# A fitted model's guesses for materials that may not exist (not calculations)

When amorphous Ti0.5Y0.5O1.07N0.46 on monolayer MoSe2 is calculated with ML-r2SCAN with hybrid band edges (remark: a learned potential made the glass; this method failed a lab check), the electron barrier from MoSe₂ into Ti₀.₅Y₀.₅O₁.₀₇N₀.₄₆ is 1.64 eV.
When the a-Ta₀.₆Lu₀.₄S₁.₈N₀.₂/3C-SiC heterojunction is calculated with ML-r2SCAN with hybrid band edges (remark: a learned potential made the glass; this method failed a lab check), the electron barrier from 3C-SiC into Ta₀.₆Lu₀.₄S₁.₈N₀.₂ is 1.25 eV.
When the a-Hf₀.₈Al₀.₂O₁.₉/monolayer MoS₂ heterojunction is calculated with ML-r2SCAN with hybrid band edges (remark: a learned potential made the glass; this method failed a lab check), the electron barrier from MoS₂ into Hf₀.₈Al₀.₂O₁.₉ is 2.36 eV.
We ran ML-r2SCAN with hybrid band edges on the a-Mg₂Y₂O₅/InP heterojunction (remark: a learned potential made the glass; this method failed a lab check) and found that its electron barrier from InP into Mg₂Y₂O₅ is 2.29 eV.
When the a-BErO₃/GaN heterojunction is calculated with ML-r2SCAN with hybrid band edges (remark: a learned potential made the glass; this method failed a lab check; 4f levels left out), the electron barrier from GaN into BErO₃ is 2.80 eV.
We ran ML-r2SCAN with hybrid band edges on amorphous Ba0.8Nb0.2O1.11P0.12 on 4H-SiC (remark: a learned potential made the glass; this method failed a lab check) and found that its electron barrier from 4H-SiC into Ba₀.₈Nb₀.₂O₁.₁₁P₀.₁₂ is -0.10 eV.
When the a-AlO₀.₃₃N₀.₇₈/Ga₂AsSb heterojunction is calculated with ML-r2SCAN with hybrid band edges (remark: a learned potential made the glass; this method failed a lab check), the electron barrier from Ga₂AsSb into Al₁O₀.₃₃N₀.₇₈ is 1.77 eV.
We ran ML-r2SCAN with hybrid band edges on the a-La₂Zr₂O₇/GaN heterojunction (remark: a learned potential made the glass; this method failed a lab check) and found that its electron barrier from GaN into La₂Zr₂O₇ is 1.67 eV.
We ran ML-r2SCAN with hybrid band edges on the a-Nb₀.₉Ta₀.₁O₂.₅/GaN heterojunction (remark: a learned potential made the glass; this method failed a lab check) and found that its electron barrier from GaN into Nb₀.₉Ta₀.₁O₂.₅ is 0.78 eV.
When the a-BAsO₄/GaN heterojunction is calculated with ML-r2SCAN with hybrid band edges (remark: a learned potential made the glass; this method failed a lab check), the electron barrier from GaN into BAsO₄ is 2.61 eV.
We ran ML-r2SCAN with hybrid band edges on the a-Ca₀.₇Lu₀.₃O₁.₁₅/GaN heterojunction (remark: a learned potential made the glass; this method failed a lab check) and found that its electron barrier from GaN into Ca₀.₇Lu₀.₃O₁.₁₅ is 1.11 eV.
We ran ML-r2SCAN with hybrid band edges on the a-Dy₀.₈Hf₀.₂O₁.₆/GaAs heterojunction (remark: a learned potential made the glass; this method failed a lab check; 4f levels left out) and found that its electron barrier from GaAs into Dy₀.₈Hf₀.₂O₁.₆ is 1.85 eV.
We ran ML-r2SCAN with hybrid band edges on the a-Si₀.₈Ta₀.₂O₁.₅₃N₀.₃₈/GaN heterojunction (remark: a learned potential made the glass; this method failed a lab check) and found that its electron barrier from GaN into Si₀.₈Ta₀.₂O₁.₅₃N₀.₃₈ is 2.41 eV.
We ran ML-r2SCAN with hybrid band edges on amorphous Be0.5Si0.5O1.09N0.27 on GaN (remark: a learned potential made the glass; this method failed a lab check) and found that its electron barrier from GaN into Be₀.₅Si₀.₅O₁.₀₉N₀.₂₇ is 3.49 eV.
We ran ML-r2SCAN with hybrid band edges on the a-Si₀.₇Nd₀.₃O₁.₈₅/4H-SiC heterojunction (remark: a learned potential made the glass; this method failed a lab check; 4f levels left out) and found that its electron barrier from 4H-SiC into Si₀.₇Nd₀.₃O₁.₈₅ is 2.15 eV.
When the a-PrYO₃/GaN heterojunction is calculated with ML-r2SCAN with hybrid band edges (remark: a learned potential made the glass; this method failed a lab check; 4f levels left out), the electron barrier from GaN into PrYO₃ is 1.44 eV.